At the ML-r²SCAN level, hexagonal Th₃C₂Ag [P6₃/mmc, hexagonal] shows a plasma frequency of 3.17 eV. According to ML-r²SCAN, cubic V₁₂In₂RuW₂ intermetallic [Pm3̄, cubic] has a plasma frequency of 2.49 eV. At the ML-r²SCAN level, monoclinic Ti₂Ta₃W₂ intermetallic [C2/m, monoclinic] shows a plasma frequency of 4.69 eV. At the ML-r²SCAN level, monoclinic NbVAs₄ (niobium vanadium arsenide) [Cm, monoclinic] shows a plasma frequency of 0.99 eV.